ML estimates for known or invented materials (not first-principles results):

We ran ML-r2SCAN on monoclinic Sn3AlN5 in P21 and found that its formation energy from the elements is -0.20 eV/atom.
When trigonal Ni4ZrLa2B3Sb in P-3m1 is calculated with ML-r2SCAN, the formation energy from the elements is -0.59 eV/atom.